Surrogate-model predictions

[ML-predicted r2SCAN+rVV10] Pm-3m LaMg(110) on Pnnm OsSb2(110) (remark: this method failed a lab check: work of separation): work of separation W_sep = 2.05 J/m^2
[ML-predicted r2SCAN+rVV10] Pmmn RuB2(110) on Pm-3n Mo3Ge(110): work of separation W_sep = 4.83 J/m^2
[ML-predicted r2SCAN+rVV10] ZnRh2O4(110) grown on PbS(110): work of separation W_sep = 2.21 J/m^2
[ML-predicted r2SCAN+rVV10] In(110) grown on Mo5Ge3(110): work of separation W_sep = 2.34 J/m^2
[ML-predicted r2SCAN+rVV10] Pm-3n V3Sb(110) on Fm-3m Co2MnSn(110): work of separation W_sep = 4.59 J/m^2
[ML-predicted r2SCAN+rVV10] F-43m BP(110) on C2/m BaBiO3(010): work of separation W_sep = 1.98 J/m^2
[ML-predicted r2SCAN+rVV10] HoMg(100) grown on Cu3Au(100): work of separation W_sep = 3.19 J/m^2
[ML-predicted r2SCAN+rVV10] SrPd5(0001) grown on hexagonal MoTe2(0001) (remark: this method failed a lab check: work of separation): work of separation W_sep = 1.58 J/m^2
[ML-predicted r2SCAN+rVV10] Ir(111)/GaPO4(01−12) (berlinite structure) stack (remark: this method failed a lab check: a work of adhesion's change between two substrates): work of separation W_sep = 1.03 J/m^2
[ML-predicted r2SCAN+rVV10] LaZn5(0001) grown on Cr3C(001): work of separation W_sep = 3.96 J/m^2
[ML-predicted r2SCAN+rVV10] Pb(100) grown on HfGe2(010): work of separation W_sep = 1.33 J/m^2
[ML-predicted r2SCAN+rVV10] F-43m CdTe(111)A on Pa-3 RuTe2(111): work of separation W_sep = 1.21 J/m^2